Q: What does ML-PBEsol+U give for Ge3Si2O25P6 (No. 163)?
A: The static dielectric constant is 6.09.

Q: What does ML-r2SCAN with HSE06's shift give for melt-quenched amorphous As32In63W5 (remark: a learned potential made the glass; this method failed a lab check)?
A: The predicted optical band gap Eg from the Tauc plot is 0.63 eV.

Q: What does ML-r2SCAN meta-GGA give for largely disordered La3Ta on amorphous Al2O3 (remark: a learned potential made the glass)?
A: The work of adhesion Wad for rigid separation is 3.79 J/m².

Task: estimate the ML-DD-RSH-CAM result for B replacing Si in Y5Si3N9 (No. 64) (remark: further charges may be stable).
Answer: acceptor ionization energy (0/1−) 0.75 eV

Q: What does ML-r2SCAN+rVV10 give for the interface between CuPd(110) and BaO(110) (remark: this method failed a lab check)?
A: The separation work is 1.30 J/m².

Task: estimate the ML-r2SCAN+rVV10 result for the cubic Cu3NbS4(110)/orthorhombic BaGeO3(001) interface (remark: this method failed a lab check).
Answer: ideal work of separation (W_sep) 0.78 J/m²

Task: estimate the ML-DFT (PBEsol) result for Mn2W2H3(010) (No. 55).
Answer: surface energy σ 2.37 J/m²

Task: estimate the ML-r2SCAN+D3 result for glassy S47Sb8Si45 (remark: a learned potential made the glass).
Answer: predicted bandgap energy with band tails omitted 1.99 eV

Task: estimate the ML-GW (G₀W₀@HSE06) result for GaCsTeS (No. 15).
Answer: predicted electronic band gap 3.89 eV

Q: What does ML-r2SCAN meta-GGA give for Na in the Ta matrix (T = 450 K)?
A: The free energy of solute segregation to grain boundaries is -1.04 eV.

Q: What does ML-r2SCAN+rVV10 give for MgSiO3 (No. 148)?
A: The shear modulus is 138 GPa.

Q: What does ML-HSE06 hybrid DFT give for Nb2O3F3 (No. 65)?
A: The predicted electronic band gap is 0.00 eV.

Task: estimate the ML-r2SCAN, quasi-harmonic to first order result for AgMg (No. 123).
Answer: r²SCAN orientation-averaged coefficient of linear thermal expansion at room temperature 20.6 ppm/°C

Task: estimate the ML-r2SCAN meta-GGA result for IrMo2B2(121) (No. 58).
Answer: work function 4.95 eV

Q: What does ML-r2SCAN meta-GGA give for VPt2 on GaSb(100)?
A: The interfacial energy is 0.49 J/m².

Q: What does ML-r2SCAN+rVV10 with HSE06 band edges give for F-43m ZnSe(110) on R-3m NaTmS2(0001) (remark: 4f levels left out)?
A: The valence band step from the substrate to the film is -1.95 eV.

Q: What does ML-r2SCAN meta-GGA give for BeCaSi2Ge2S10 (No. 12)?
A: The ΔEf is -0.85 eV atom⁻¹.

Task: estimate the ML-BEEF-vdW, on RPBE's structures result for the (101) surface of Hf4Al5 (I4/mmm).
Answer: adsorption energy ΔE_O calculated with the BEEF-vdW functional -2.69 eV

Task: estimate the ML-r2SCAN+rVV10 result for a neutral S vacancy in CsAuPuS3 (Cmcm) (S-rich).
Answer: ΔEf 1.89 eV

Q: What does ML-r2SCAN+rVV10 give for AgZn3Zr2RbSe2S6 (No. 31)?
A: The conduction-band effective mass is 1.08 m0.

Q: What does ML-r2SCAN+rVV10 give for EuSrCs2Sb2(116) (No. 115)?
A: The surface energy σ is 0.39 J/m².

Task: estimate the ML-RPBE result for InAu7Ba2(001) (No. 115).
Answer: oxygen adsorption energy calculated with the RPBE functional 0.76 eV

Task: estimate the ML-r2SCAN meta-GGA result for a neutral vacancy on the N sublattice in La2NaNS2 (No. 164) (nitrogen chemical potential at its upper limit).
Answer: ΔEf 3.30 eV

Task: estimate the ML-r2SCAN+rVV10 with HSE06 band edges result for a hexagonal NbSi2(10-10)/orthorhombic ScAlN2(110) [wurtzite (10-10)] Schottky contact (remark: this method failed a lab check).
Answer: Schottky barrier Φn 1.50 eV